# Approximate values from a learned model (not simulated directly)

Formula & Symmetry & Theory & Vibrational free energy (600 K) [meV/atom] \\
\hline
Sr2TiBi2 & P-3m1 & ML-r2SCAN+rVV10 & -239 \\
InSiTe & Pca21 & ML-DFT-r2SCAN & -182 \\
Ga3RhO6 & P-1 & ML-DFT-r2SCAN & -25 \\
K₂GeAs₃Ir₃Ru & I4/mmm, #139 & ML-DFT-r2SCAN & -169 \\
Ba2NiNdO6 & I4/m & ML-r2SCAN+U & -94 \\
LaRh₂Ge₂ & I4/mmm, #139 & ML-DFT-r2SCAN & -163 \\
Sr₂Gd(BO₃)₂Cl & P2₁/m, #11 & ML-DFT-r2SCAN & -45 \\
RbHo₂CuSe₄ & P-1, #2 & ML-r2SCAN+rVV10 & -206 \\